Surrogate-model predictions

Compound  Theory  Remark  Work of separation [J/m²]
Zn(0001) on C(001) (diamond structure)  surrogate r2SCAN+rVV10  this method failed its lab check  1.61
Fm-3m YH2(111) on P63/mmc La(0001)  surrogate r2SCAN+rVV10  -  1.75
CsAu (110) deposited on Mg3P2 (110)  surrogate r2SCAN+rVV10  -  0.74
TaO2 (100) deposited on MgBe2N2 (0001)  surrogate r2SCAN+rVV10  this method failed a lab check: work of separation  0.91
tetragonal PbTiO3 (100) deposited on InS (100)  surrogate r2SCAN+rVV10  -  0.6
Pt2Ge (10-11) deposited on monoclinic ZrO2 (11-1)  surrogate r2SCAN+rVV10  this method failed a lab check: work of separation  1.28
Fd-3m Bi2Sn2O7(110) on Ama2 Sr2GeSe4(010)  surrogate r2SCAN+rVV10  -  0.86
LaYO3 (001) deposited on ScNbO4 (110)  surrogate r2SCAN+rVV10  -  1.62